Predictions of a model fitted to DFT for known or invented materials (not calculations):

ML-r2SCAN+D3 gives a-Si–Sb–Se (41 at.% Si, 28 at.% Sb and 31 at.% Se) (remark: a learned potential made the glass) a formation energy of -0.09 eV per atom.